Rough figures, taken from calculations and perturbed at random.

Checked the approximate HSE06 hybrid DFT binding energy for neutral defects (positive if bound) for a titanium–beryllium defect pair (TiSi–BeSi) in 4H-SiC and got about 0.73 eV.
In approximate HSE06 hybrid DFT, the binding energy for neutral defects (positive if bound) associated with Mg on Hf's site next to N on O's site in monoclinic HfO2 (P21/c) is 3.3 eV.
Next is an indium–indium defect pair (InGa–InGa) in zinc blende GaAs (F-43m, No. 216), where approximate HSE06 hybrid DFT puts the binding energy for neutral defects (positive if bound) at 0.0 eV.
Approximate HSE06 hybrid DFT puts the binding energy for neutral defects (positive if bound) for a hydrogen–vacancy defect pair (H_i–Va_N) in Si2N2O (Cmc21, No. 36) (remark: v_N–H_i(0) can rearrange into a lower defect; v_N–H_i can rearrange into a lower defect; v_N(0) can rearrange into a lower defect; v_N can rearrange into a lower defect) at 3.42 eV.
Note that the approximate HSE06 hybrid DFT binding energy for neutral defects (positive if bound) for Sn on Hf's site next to Y on Hf's site in monoclinic HfO2 (P21/c) is 0.0 eV.
Turning to a germanium–germanium defect pair (GeSi–GeSi) in alpha-quartz SiO2 (P3221, No. 154), the approximate HSE06 hybrid DFT binding energy for neutral defects (positive if bound) amounts to about -0.19 eV.
Based on approximate HSE06 hybrid DFT, the binding energy for neutral defects (positive if bound) for a carbon–aluminum defect pair (CGa–AlGa) in hexagonal GaN is estimated at -0.41 eV.
Density functional theory with approximate HSE06 hybrid DFT puts the binding energy for neutral defects (positive if bound) for an oxygen–aluminum defect pair (ON–AlGa) in wurtzite GaN at 0.2 eV.
Result for Si on In's site next to Sn on In's site in CuAu-I ordered InGaAs2 (P-4m2, an ordered alloy), approximate HSE06 hybrid DFT level, binding energy for neutral defects (positive if bound): about -0.01 eV.
System: Y on La's site next to Zr on La's site in hexagonal La2O3 (P-3m1) (remark: a level of Zr_La(0) may be missing); functional: approximate HSE06 hybrid DFT; binding energy for neutral defects (positive if bound): about 0.03 eV.
Based on approximate HSE06 hybrid DFT, the binding energy for neutral defects (positive if bound) for a vacancy–beryllium defect pair (VN–BeB) in BN (F-43m, No. 216) (remark: v_N can rearrange into a lower defect) is estimated at 5.91 eV.
